## tetragonal AlZn2In3Ge2As8(110) surface (I-42m)
ML-r2SCAN+rVV10 results
surface energy: 0.80 J/m2

## monoclinic TiSi15H20IrC15O12 (C2/c)
ML-HSE06 results
predicted band gap: 2.33 eV